# Neural-network predictions for materials that may not exist (not calculations)

Formula	Method	Remark	W_sep [J m⁻²]
SrGa₂Se₆ homobilayer	ML-r2SCAN+rVV10	this method failed a lab check	0.31
MnAs₂Se₄ homobilayer	ML-r2SCAN+rVV10	this method failed a lab check	0.31
AgBr homobilayer	ML-r2SCAN+rVV10	this method failed a lab check	0.28
FeS homobilayer	ML-r2SCAN+rVV10	this method failed a lab check	0.33
bilayer Zn2Al2Te5	ML-r2SCAN+rVV10	this method failed a lab check	0.27
PtI₂ homobilayer	ML-r2SCAN+rVV10	this method failed a lab check	0.31
MnI₂ homobilayer	ML-r2SCAN+rVV10	this method failed a lab check	0.20
TaCoTe₃ homobilayer	ML-r2SCAN+rVV10	this method failed a lab check	0.34
bilayer SnBi2Te4	ML-r2SCAN+rVV10	this method failed a lab check	0.31
Ta₂Pd₃Te₅ homobilayer	ML-r2SCAN+rVV10	this method failed a lab check	0.35
bilayer Ca2N	ML-r2SCAN+rVV10	this method failed a lab check	0.50
Mn₂NiSe₄ homobilayer	ML-r2SCAN+rVV10	this method failed a lab check	0.47
bilayer Nb4Co2TiTe12	ML-r2SCAN+rVV10	this method failed a lab check	0.35
ThSe₃ homobilayer	ML-r2SCAN+rVV10	this method failed a lab check	0.28
bilayer TeHfS4	ML-r2SCAN+rVV10	this method failed a lab check	0.26
TiNBr homobilayer	ML-r2SCAN+rVV10	this method failed a lab check	0.25
bilayer SrAsS3	ML-r2SCAN+rVV10	this method failed a lab check	0.26
Ni₂SbS₂ homobilayer	ML-r2SCAN+rVV10	this method failed a lab check	0.50
(BrO)₂SeO₄ homobilayer	ML-r2SCAN+rVV10	this method failed a lab check	0.26
Sb₂TeSe₂ homobilayer	ML-r2SCAN+rVV10	this method failed a lab check	0.31
Sr₂PdO₂I₂ homobilayer	ML-r2SCAN+rVV10	this method failed a lab check	0.28
bilayer GaNH3F3	ML-r2SCAN+rVV10	this method failed a lab check	0.54
TaI homobilayer	ML-r2SCAN+rVV10	this method failed a lab check	0.31
bilayer WAg2S4	ML-r2SCAN+rVV10	this method failed a lab check	0.24
AgTeBr homobilayer	ML-r2SCAN+rVV10	this method failed a lab check	0.31
NiC₄N₂H₈O₄ homobilayer	ML-r2SCAN+rVV10	this method failed a lab check	0.55
HfGeTe₄ homobilayer	ML-r2SCAN+rVV10	this method failed a lab check	0.35
CoC₂N₂S₂ homobilayer	ML-r2SCAN+rVV10	this method failed a lab check	0.22
bilayer Zr5P2S4	ML-r2SCAN+rVV10	this method failed a lab check	0.37
bilayer LuCl3	ML-r2SCAN+rVV10	this method failed a lab check	0.17
LiRe₂O₄F₇ homobilayer	ML-r2SCAN+rVV10	this method failed a lab check	0.29